Approximate values from a learned model for real and hypothetical materials (not first-principles results).

Pb₂Bi₃O₆ [Imm2]; ML-HSE06; estimated band gap: 0.05 eV
Pb2SeS [R-3m]; ML-HSE06 with spin-orbit coupling; estimated band gap: 0.34 eV
IrGe₄As₃ [P1]; ML-HSE06; estimated band gap: 0.72 eV
ErGe(TeO₃)₂I [P2₁/c]; ML-HSE06 (remark: 4f levels left out); estimated band gap: 2.78 eV
Cd₄CaTe₅ [I4̄]; ML-G0W0 with spin-orbit coupling; estimated band gap: 2.17 eV
TiV₂WSb₄O₂₀ [P2]; ML-HSE06; estimated band gap: 2.98 eV
Bi₃Ga₄S₄ [P312]; ML-HSE06; estimated band gap: 0.10 eV
CaSe₃ [P2₁/m]; ML-DD-RSH-CAM with spin-orbit coupling; estimated band gap: 1.35 eV